{"formula": "Pt₅RhMg₂", "sg": "C222₁", "xc": "ML-r2SCAN meta-GGA", "visible transmittance T_vis at a film thickness of 10 nm [%]": 19.5}